# Values estimated by a neural network for real and hypothetical materials

Calculations on SrEuAs$_{4}$Ru$_{4}$Se$_{16}$ (space group P1, triclinic) with ML-r2SCAN+U (remark: without LO-TO splitting) yield an ω$_{max}$(Γ) of 285 cm^-1.

With ML-DFT-r2SCAN, we obtain for CsAg2AlF6 (space group R-3) (remark: without LO-TO splitting) an ω$_{max}$(Γ) of 580 cm^-1.

Calculations on Nb14Se5 (space group Pnma) with ML-DFT-r2SCAN (remark: without LO-TO splitting) yield an ω$_{max}$(Γ) of 298 cm^-1.

With ML-DFT-r2SCAN, we obtain for Ni3LaSi4 (space group P21/m) (remark: without LO-TO splitting) an ω$_{max}$(Γ) of 412 cm^-1.

Calculations on K$_{4}$Tl$_{3}$MnO$_{8}$ (space group C2/m, monoclinic) with ML-DFT-HSE06 (remark: without LO-TO splitting) yield an ω$_{max}$(Γ) of 548 cm^-1.

Calculations on Ga$_{4}$SnS$_{8}$ (space group R3m, rhombohedral) with ML-HSEsol (remark: without LO-TO splitting) yield an ω$_{max}$(Γ) of 399 cm^-1.

Calculations on BiPTeSe$_{2}$ (space group C2/m, monoclinic) with ML-r2SCAN+rVV10 (remark: without LO-TO splitting) yield an ω$_{max}$(Γ) of 415 cm^-1.

Calculations on AgScSe$_{2}$ (space group P$\bar{4}$2$_{1}$m, tetragonal) with ML-r2SCAN+rVV10 (remark: without LO-TO splitting) yield an ω$_{max}$(Γ) of 252 cm^-1.

Calculations on P2WCN2O5 (space group P-3m1) with ML-DFT-r2SCAN (remark: without LO-TO splitting) yield an ω$_{max}$(Γ) of 1794 cm^-1.

Calculations on CoGeOSe (space group R3c, rhombohedral) with ML-DFT-r2SCAN (remark: without LO-TO splitting) yield an ω$_{max}$(Γ) of 597 cm^-1.

Calculations on LaTiNbO$_{6}$ (space group Pna2$_{1}$, orthorhombic) with ML-r2SCANh (remark: without LO-TO splitting) yield an ω$_{max}$(Γ) of 866 cm^-1.

With ML-r2SCANh, we obtain for LiHf$_{2}$N$_{3}$ (space group C2/m, monoclinic) (remark: without LO-TO splitting) an ω$_{max}$(Γ) of 693 cm^-1.

With ML-DFT-r2SCAN, we obtain for Sr3LaScN4 (space group P1) (remark: without LO-TO splitting) an ω$_{max}$(Γ) of 592 cm^-1.

With ML-DFT-r2SCAN, we obtain for Mn2CuAgAs2Se4S4 (space group P4/mmm) (remark: without LO-TO splitting) an ω$_{max}$(Γ) of 340 cm^-1.

Calculations on SrVSeO$_{6}$ (space group R3m, rhombohedral) with ML-DFT-r2SCAN (remark: without LO-TO splitting) yield an ω$_{max}$(Γ) of 809 cm^-1.

Calculations on CaCu4Al8 (space group I4/mmm) with ML-DFT-r2SCAN (remark: without LO-TO splitting) yield an ω$_{max}$(Γ) of 384 cm^-1.